Calculated results with some random noise added

ordered Hf0.5Zr0.5O2 [Pc], V_Zr-H_i associate, ordered alloy phase
functional: approximate HSE06
remark: the host may rearrange around v_Zr–H_i(+2); a lower state of v_Zr–H_i(+2) may be missing; the host may rearrange around v_Zr–H_i(+1)
transition level above valence band (+2/+1): 0.62 eV

wurtzite gallium nitride, Ca_Ga-Mg_Ga associate
functional: approximate HSE06
remark: the host may rearrange around Ca_Ga–Mg_Ga(+1)
transition level above valence band (+1/0): 0.22 eV

monoclinic zirconia, C_O-Nb_Zr associate
functional: approximate HSE06
transition level above valence band (-1/-2): 4.87 eV

4H-silicon carbide [P63mc], As_Si-V_Si associate
functional: approximate HSE06
remark: As_Si–v_Si can rearrange into a lower defect
transition level above valence band (-2/-3): 2.49 eV